Learned estimates of DFT results.

Rb2TeOS (space group Cc) by ML-r2SCAN+rVV10 -> bulk elastic modulus 19.5 GPa
Bi3S4Cl (space group R3m), (11-20) surface by ML-r2SCAN -> E_vac − E_VBM 5.72 eV